Estimated by a model fitted to DFT

formula & symmetry & system & functional & result \\
\hline
SnO2 & P42/mnm & -6 state of vacancy-mediated Ba_Sn (V_Sn partner), rutile & surrogate HSE06 & migration barrier 3.28 eV \\
Sc2O3 & Ia-3 & -1 state of substitutional Nb on the Sc sublattice diffusing with a Sc vacancy, bixbyite & estimated HSE06 & activation energy for migration 3.03 eV \\
Si & - & Ga interstitial [-1], diamond-cubic & estimated r2SCAN & diffusion barrier 0.89 eV \\
4H-SiC & P6$_3$mc, no. 186 & migration of the vanadium interstitial, 1- charge state & ML-estimated r2SCAN meta-GGA & migration barrier 2.78 eV \\
ZnSe & - & Ga(i) carrying total charge +1, zinc-blende & ML-r2SCAN & diffusion barrier 0.91 eV \\
tetragonal ZrO2 & - & Ga on the Zr site paired with a Zr vacancy in the -5 charge state & ML-HSE06 & migration enthalpy 2.56 eV \\
WSe2 & P63/mmc & +2 state of the interstitial Si atom, bulk 2H & ML-estimated r2SCAN & migration barrier 1.27 eV \\
anatase TiO2 & - & P_Ti-V_Ti pair carrying total charge -3 & estimated r2SCAN & hopping barrier for long-range diffusion 2.65 eV \\